Task: estimate the ML model of a dielectric-dependent hybrid with spin–orbit coupling result for β-Al0.75In0.25GaO3/β-Al1.5Ga0.5O3 on β-Al0.75Ga1.25O3(−201) (remark: this method failed a lab check).
Answer: CBO (β-Al1.5Ga0.5O3 − β-Al0.75In0.25GaO3) 0.8 eV

Task: estimate the ML-HSE06 with spin–orbit coupling result for the interface of AlAs0.375Sb0.625 with AlAs0.125Sb0.875, pseudomorphic on InP0.875Sb0.125(001) (remark: this method failed a lab check).
Answer: VBO (AlAs0.375Sb0.625 − AlAs0.125Sb0.875) -0.2 eV

Task: estimate the ML-HSE result for amorphous Si72Al28 oxynitride with 20% N (remark: a learned potential made the glass).
Answer: predicted band gap (tail states included) 4.9 eV

Q: What does ML-r2SCAN+rVV10 give for an Au(111) (Fm-3m)/LaFeO3(110) (Pnma) stack (remark: this method failed a lab check)?
A: The ideal work of separation is 0.8 J/m^2.

Task: estimate the ML-r2SCAN+rVV10 with HSE06 band edges result for the TiN(110)–phosphorene monolayer interface (remark: this method failed a lab check).
Answer: Schottky barrier Φn 0.4 eV

Q: What does ML-HSE give for monoclinic SrFe(TaO4)F2 (P21/c)?
A: The high-frequency dielectric constant is 3.7.

Q: What does ML-r2SCAN with HSE06's shift give for Si0.92B0.08O1.68N0.19 glass (remark: a learned potential made the glass; this method failed a lab check)?
A: The predicted Tauc band gap is 6.6 eV.

Task: estimate the ML-HSE result for the (010) surface of CsMnAsS (Cc) (from the bulk band edges).
Answer: valence band maximum below the vacuum level 3.7 eV